Machine-learning estimates, not calculations

monoclinic HfO2, nearest-neighbor pair of a N_i interstitial and an As_O substitution / ML-HSE06 (remark: shallow levels aren't counted) / energy of the +8/+7 transition above the valence band top: 0.3 eV